| crystal | space group | system | method | result |
|---|---|---|---|---|
| monoclinic Sr₂InTaO₆ | P2₁/c | - | ML-DFT (r2SCAN) | mean κ_lat at 300 K with no phonon–isotope scattering (r2SCAN phonon BTE) 4 W/m-K |
| rhombohedral Sr₅Ca₆Sn₂S₃O₂₂ | R3̄ | 300 K | ML-DFT (r2SCAN) | κ_lat without phonon-isotope scattering 1.2 W/m-K |
| monoclinic MgMnP₄O₁₂ | C2/c | 300 K | ML-r2SCAN+U | κ_lat without phonon-isotope scattering 1.7 W/m-K |
| trigonal BaSiTeO₆ | P312 | temperature: 300 | ML-DFT (r2SCAN) | mean κ_lat at 300 K with no phonon–isotope scattering (r2SCAN phonon BTE) 9 W/m-K |